| formula | symmetry | method | result |
|---|---|---|---|
| Ag2 Cs2 Ga1 Na1 Te4 | C2/c | ML-r2SCAN+rVV10 shifted to the HSE06 gap | direct absorption onset at α = 1 μm⁻¹ 2.10 eV |
| SrAgIn | Pnma | ML-DFT (r2SCAN) | lowest plasmon energy 10.0 eV |